Machine-learning estimates, not calculations

cubic PbS (100) on top of triclinic Nb$_{2}$Se$_{9}$ (010) by ML-predicted r²SCAN+rVV10 -> work of separation 0.46 J/m²
α-Tl (10$\bar{1}$0) on top of MgCu2-type YNi$_{2}$ (111) by ML-predicted r²SCAN+rVV10 -> work of separation 2.3 J/m²
cubic TbHg (111) on top of trigonal SrMg$_{2}$Sb$_{2}$ (0001) by ML-predicted r²SCAN+rVV10 (remark: this method failed a lab check: work of separation) -> work of separation 1.33 J/m²
B1 HoS (100) on top of body-centered cubic Ta (100) by ML-predicted r²SCAN+rVV10 -> work of separation 2.22 J/m²
orthorhombic Ba$_{2}$ZnAs$_{2}$ (010) on top of tetragonal MgH$_{2}$ (110) by ML-predicted r²SCAN+rVV10 -> work of separation 0.51 J/m²
orthorhombic PdGe (101) on top of tetragonal Mo$_{2}$N (001) by ML-predicted r²SCAN+rVV10 -> work of separation 2.77 J/m²
Fm-3m HfO2(110) on Fm-3m Li2Se(110) by ML-predicted r²SCAN+rVV10 -> work of separation 1.25 J/m²
tetragonal Ta$_{2}$Si (101) on top of orthorhombic PbBr$_{2}$ (001) by ML-predicted r²SCAN+rVV10 (remark: this method failed a lab check: work of separation) -> work of separation 1.25 J/m²
body-centered cubic Ta (110) on top of hexagonal Y$_{5}$Ge$_{3}$ (0001) by ML-predicted r²SCAN+rVV10 -> work of separation 3.01 J/m²
β-Li$_{3}$Sb (111) on top of rhombohedral RbTmS$_{2}$ (10$\bar{1}$4) by ML-predicted r²SCAN+rVV10 -> work of separation 0.84 J/m²
P63/mmc Zr(10-10) on R-3m RbLaO2(10-14) by ML-predicted r²SCAN+rVV10 (remark: this method failed a lab check: work of separation) -> work of separation 1.15 J/m²
hexagonal LaZn$_{5}$ (0001) on top of γ-Ni (100) by ML-predicted r²SCAN+rVV10 -> work of separation 3.78 J/m²
P63/mmc Zr(10-11) on Fdd2 Ba3P4(110) by ML-predicted r²SCAN+rVV10 (remark: this method failed a lab check: work of separation) -> work of separation 2.06 J/m²
cubic Si (100) on top of tetragonal ThOTe (001) by ML-predicted r²SCAN+rVV10 -> work of separation 0.86 J/m²
cubic Co$_{2}$MnSi (110) on top of hexagonal Nb$_{2}$AlC (10$\bar{1}$0) by ML-predicted r²SCAN+rVV10 -> work of separation 2.66 J/m²
Fm-3m Rh(111) on F-43m GaN(110) by ML-predicted r²SCAN+rVV10 (remark: this method failed a lab check: work of separation) -> work of separation 2.5 J/m²
CrB-type TaB (111) on top of orthorhombic P (010) by ML-predicted r²SCAN+rVV10 (remark: this method failed a lab check: work of separation) -> work of separation 1.89 J/m²
P63/mmc ZrNi3(0001) on P63mc BeO(0001)B by ML-predicted r²SCAN+rVV10 (remark: this method failed a lab check: work of separation) -> work of separation 2.15 J/m²
cubic Cu$_{3}$Au (111) on top of bct In (101) by ML-predicted r²SCAN+rVV10 -> work of separation 1.84 J/m²
Ag (111) on PbF$_{2}$ (111) by ML-predicted r²SCAN+rVV10 (remark: this method failed a lab check: a work of adhesion's change between two substrates) -> work of separation 0.57 J/m²
cubic GaP (100) on top of tetragonal Si$_{3}$Ge (112) [diamond structure (110)] by ML-predicted r²SCAN+rVV10 -> work of separation 2.31 J/m²
Pnma Fe3C(110) on R-3m KSmS2(10-14) by ML-predicted r²SCAN+rVV10 (remark: this method failed a lab check: work of separation) -> work of separation 1.46 J/m²
rhombohedral BaSiF$_{6}$ (11$\bar{2}$0) on top of hexagonal GaN (10$\bar{1}$0) by ML-predicted r²SCAN+rVV10 -> work of separation 0.51 J/m²
cubic VN (100) on top of tetragonal TaAs (103) by ML-predicted r²SCAN+rVV10 -> work of separation 1.15 J/m²
P42/mnm TiO2(100) on Pbca ZnAs(001) by ML-predicted r²SCAN+rVV10 -> work of separation 0.39 J/m²
Pnma Ru4Si3(001) on Cmc21 Bi2SiO5(110) by ML-predicted r²SCAN+rVV10 (remark: this method failed a lab check: work of separation) -> work of separation 2.07 J/m²
hexagonal NbAu$_{2}$ (10$\bar{1}$0) on top of hexagonal LaGa$_{2}$ (0001) by ML-predicted r²SCAN+rVV10 -> work of separation 3.49 J/m²
cubic LaSb (100) on top of face-centered cubic Rh (111) by ML-predicted r²SCAN+rVV10 -> work of separation 2.68 J/m²
cubic ScS (100) on top of monoclinic Hf$_{2}$Te (001) by ML-predicted r²SCAN+rVV10 -> work of separation 1.08 J/m²
B2 LiTl (111) on top of cubic Cs$_{2}$PbCl$_{6}$ (111) by ML-predicted r²SCAN+rVV10 (remark: this method failed a lab check: work of separation) -> work of separation 1.99 J/m²
Cmcm TiSi2(001) on P4/mbm KAlF4(001) by ML-predicted r²SCAN+rVV10 (remark: this method failed a lab check: work of separation) -> work of separation 0.16 J/m²
P63/mmc MoTe2(0001) on F-43m TbNiSb(110) by ML-predicted r²SCAN+rVV10 -> work of separation 0.8 J/m²